Properties predicted by machine learning for possibly hypothetical materials:

melt-quenched amorphous Ge0.35Se0.29As0.2Sb0.16
functional: ML-r2SCAN+rVV10
remark: a learned potential made the glass
density: 5.1 g/cm³

Na4Sc3Si3O12I in P-43n, cubic
functional: ML-r2SCAN meta-GGA
static permittivity: 8